Surrogate-model predictions

cubic Cu3NbS4(110) on top of monoclinic Ga2Se3(010) / ML-r²SCAN+rVV10 / work of separation: 0.75 J/m²
tetragonal Ba2HfS4(101) on top of trigonal BaMg2Bi2(0001) / ML-r²SCAN+rVV10 / work of separation: 0.8 J/m²
Cmcm YSi(010) on Pm-3m YbHg(110) / ML-r²SCAN+rVV10 / work of separation: 1.69 J/m²
cubic YMg(100) on top of cubic Fe(110) / ML-r²SCAN+rVV10 / work of separation: 3.16 J/m²
Pa-3 SrN2O6(110) on Fm-3m CeO2(110) / ML-r²SCAN+rVV10 / work of separation: 0.64 J/m²
cubic GaAs(100) on top of tetragonal BaZrN2(001) / ML-r²SCAN+rVV10 / work of separation: 1.38 J/m²
Fd-3m HfW2(100) on I-42m Cu2CdSiTe4(001) / ML-r²SCAN+rVV10 (remark: this method failed a lab check: work of separation) / work of separation: 2.91 J/m²
Pm-3m PdCu3(110) on P63/mmc Pt2B(10-10) / ML-r²SCAN+rVV10 / work of separation: 3.14 J/m²
Fm-3m Pb(111) on P63/mcm Ti5Si3(10-10) / ML-r²SCAN+rVV10 / work of separation: 2.35 J/m²
P63/mmc Cr2AlC(0001) on P-1 Mg2V2O7(001) / ML-r²SCAN+rVV10 (remark: this method failed a lab check: work of separation) / work of separation: 1.93 J/m²
hexagonal LaZn5(0001) on top of rhombohedral GeSb2Te4(0001) / ML-r²SCAN+rVV10 (remark: this method failed a lab check: work of separation) / work of separation: 1.19 J/m²
hexagonal ZrB2(10-11) on top of antiperovskite Sr3BiN(110) / ML-r²SCAN+rVV10 (remark: this method failed a lab check: work of separation) / work of separation: 1.04 J/m²
cubic Li2AgSb(110) on top of cubic ZnS(110) / ML-r²SCAN+rVV10 / work of separation: 0.62 J/m²
Cmcm TaB(010) on P-3m1 CaMg2N2(10-11) / ML-r²SCAN+rVV10 (remark: this method failed a lab check: work of separation) / work of separation: 1.85 J/m²
rhombohedral Ni3Se2(01-12) on top of cubic SrMg(110) / ML-r²SCAN+rVV10 / work of separation: 2.02 J/m²
cubic Mo3Ge(100) on top of cubic TaN(100) / ML-r²SCAN+rVV10 / work of separation: 3.31 J/m²
fcc Ag(111) on top of monoclinic Pd7Se2(10-1) / ML-r²SCAN+rVV10 / work of separation: 2.28 J/m²
Chevrel-phase Mo3Te4(10-11) on top of hexagonal Ti5Si3(10-10) / ML-r²SCAN+rVV10 / work of separation: 2.16 J/m²
tetragonal YSi2(001) on top of cubic ZrRu(100) / ML-r²SCAN+rVV10 / work of separation: 4.61 J/m²
Pm-3n Mo3Ga(111) on Fd-3m LaMg2(111) / ML-r²SCAN+rVV10 / work of separation: 3.01 J/m²
tetragonal TiAl(110) on top of perovskite Ti3AlC(110) / ML-r²SCAN+rVV10 / work of separation: 3.66 J/m²
Hf(0001) on CeO2(111) (fluorite structure) / ML-r²SCAN+rVV10 (remark: this method failed a lab check: a work of adhesion's change between two substrates) / work of separation: 3.42 J/m²
orthorhombic W2C(010) on top of hexagonal SrPd5(10-10) / ML-r²SCAN+rVV10 / work of separation: 4.23 J/m²
P4/nmm LaOCl(001) on P3121 Te(10-10) / ML-r²SCAN+rVV10 / work of separation: 0.21 J/m²
NaCl(110) (rock salt structure) covered by Sc(0001) / ML-r²SCAN+rVV10 (remark: this method failed a lab check: a work of adhesion's change between two substrates) / work of separation: 0.88 J/m²
layered LiNbO2(0001) on top of rhombohedral LaCuO2(11-20) / ML-r²SCAN+rVV10 / work of separation: 1.27 J/m²
orthorhombic Co2Si(001) on top of hexagonal MgB2(10-10) / ML-r²SCAN+rVV10 / work of separation: 4.8 J/m²
HfGeO4(112) (scheelite structure) covered by Al(111) / ML-r²SCAN+rVV10 (remark: this method failed a lab check: a work of adhesion's change between two substrates) / work of separation: 2.03 J/m²
Li2SiO3(100) (lithium metasilicate structure) covered by Ga(010) / ML-r²SCAN+rVV10 (remark: this method failed a lab check: a work of adhesion's change between two substrates) / work of separation: 0.28 J/m²
Zr-terminated Zr2SnC(0001) (211 MAX structure) covered by Pt(001) / ML-r²SCAN+rVV10 (remark: this method has passed no lab check, and failed one on pairs that react) / work of separation: 6.18 J/m²
MoSi2-type TaNi2(001) on top of hexagonal WN(10-10) / ML-r²SCAN+rVV10 / work of separation: 3.12 J/m²
cubic ZrB12(111) on top of SnSe(100) [Pnma] / ML-r²SCAN+rVV10 (remark: this method failed a lab check: work of separation) / work of separation: 1.13 J/m²